Rough figures, taken from calculations and perturbed at random

At the approximate r2SCAN level, vacancy-mediated Ni_Mo (V_Mo partner) in Mo (bcc) shows a hopping barrier for long-range diffusion (in all three dimensions) of 1.66 eV. At the approximate HSE06 level, mobile interstitial B in the +3 charge state in quartz-type GeO2 (remark: r2SCAN's barrier changed by +0.32 eV from the smaller supercell to the larger, so it may not be converged in the cell's size) shows a diffusion barrier (along [0 0 1]) of 1.08 eV. At the approximate HSE06 level, Hf on Zr's site next to a vacancy of O in monoclinic ZrO2 shows a binding energy (positive if they attract) (Fermi level at the host's own trapped hole's level) of -0.5 eV. According to approximate r2SCAN, Mg migration by the vacancy mechanism in InP (space group F-43m) (zinc-blende, on In's site, paired with a vacancy of In, charge -4) (remark: The guest and the vacancy have formal charges of one sign, so they may repel, and be kept together only by the definition; In r2SCAN a form with the empty site further from the guest, or the host further rearranged, lies up to 0.2 eV below the lowest compact form) has a hopping barrier for long-range diffusion (in all three dimensions) of 1.25 eV. According to approximate HSE06, the V_Ga-H_i pair in zinc-blende GaP (remark: v_Ga can rearrange into a lower defect) has a fixed-charge binding energy for v_Ga(-2) + H_i(+1) → v_Ga–H_i(-1) of 2.81 eV. At the approximate HSE06 level, Si in place of one In atom paired with a Ga vacancy in CuAu-I ordered InGaAs2 (space group P-4m2) (an ordered alloy) (remark: Si_In–v_Ga can rearrange into a lower defect; v_Ga can rearrange into a lower defect) shows a complex binding energy, Si_In(+1) + v_Ga(-2) → Si_In–v_Ga(-1) of 0.51 eV. According to approximate HSE06, Nb on the Hf sublattice and Sr substituting for Hf side by side in monoclinic HfO2 (remark: the host may rearrange around Nb_Hf–Sr_Hf(+1)) has a transition level above valence band (+1/-1) of 0.57 eV. According to approximate HSE06, a complex of a vacant O site and a H_i interstitial in rhombohedral LaAlO3 (remark: the atom fills the vacancy) has a charge-conserving binding energy for v_O(0) + H_i(+1) → v_O–H_i(+1) of 3.68 eV. According to approximate HSE06, F on O's site next to Na on Mg's site in rock-salt MgO has an equilibrium binding energy at mid-gap of 0.44 eV. At the approximate HSE06 level, a complex of Mg in place of one Ga atom and a missing As atom in zinc-blende GaAs (space group F-43m) (remark: v_As can rearrange into a lower defect) shows an energy gain upon Mg_Ga(-1) + v_As(0) → Mg_Ga–v_As(-1) of 0.73 eV. According to approximate HSE06, Cl on C's site next to N on C's site in 4H-SiC has a thermodynamic charge transition level (+2/+1) from the valence band of 2.36 eV. At the approximate HSE06 level, scandium in place of one gallium atom paired with interstitial fluorine in wurtzite GaN (remark: Sc_Ga–F_i(+1) can rearrange into a lower defect; Sc_Ga–F_i can rearrange into a lower defect; the host may rearrange around Sc_Ga–F_i(+1)) shows a ε(+1/-1) − E_V of 0.42 eV. At the approximate HSE06 level, Si occupying one B site and N at a site normally held by B side by side in bulk hexagonal BN (remark: the host may rearrange around N_B–Si_B(0); the host may rearrange around N_B–Si_B(-1)) shows a position of the 0/-1 level above the VBM of 4.19 eV. At the approximate HSE06 level, the nearest-neighbour pair of a single Te vacancy and a vacant Te site in zinc-blende CdTe shows a reaction energy gain for v_Te(+2) + v_Te(+2) → v_Te–v_Te(+4) of -1.51 eV. At the approximate HSE06 level, the interstitial Be atom [+2] in CaF2 (space group Fm-3m) (fluorite-type) shows a migration barrier (in all three dimensions) of 0.9 eV. At the approximate HSE06 level, Si at a site normally held by N directly beside B on the Si sublattice in β-Si3N4 (remark: B_Si–Si_N(0) can rearrange into a lower defect; B_Si–Si_N can rearrange into a lower defect) shows a binding energy (positive if they attract) (between neutral defects) of 4.33 eV. According to approximate HSE06, the Ga_Sb-Si_Sb pair in zinc-blende GaSb (space group F-43m) has a -1/-2 level, VBM-referenced of 0.76 eV. According to approximate HSE06, the F_O-N_O complex in hexagonal La2O3 (remark: F_O–N_O(+1) is lower with its parts further apart) has an energy lowering upon pairing, F_O(+1) + N_O(0) → F_O–N_O(+1) of -0.1 eV. At the approximate HSE06 level, the Au_Si substitutional defect paired with interstitial Li at nearest-neighbour distance in silicon shows a binding energy (positive if they attract) (between neutral defects) of 1.34 eV. At the approximate HSE06 level, an empty O lattice site and a vacant Hf site on neighbouring sites in hafnon, HfSiO4 shows a -2/-3 thermodynamic level (from VBM) of 5.01 eV. According to approximate HSE06, the Ge_Al-Li_Al complex in wurtzite AlN has a E_B (neutral) of 4.73 eV. According to approximate HSE06, a H atom at an interstitial site paired with an O_i interstitial in crystalline InGaZnO4, with Ga and Zn ordered in rows has a binding energy (Fermi level at mid-gap) of 0.31 eV. According to approximate HSE06, C on the O site paired with an extra, interstitial Li atom in beta-Ga2O3 (space group C2/m) (remark: the host may rearrange around C_O–Li_i(+3); the host may rearrange around C_O(+2)) has a binding energy (positive if they attract) (C_O(+2) + Li_i(+1) → C_O–Li_i(+3)) of -0.12 eV. At the approximate HSE06 level, a nearest-neighbor pair of a V_O vacancy and Al replacing an Y atom in bixbyite Y2O3 shows a location of ε(+2/+1) above the valence band edge of 3.51 eV.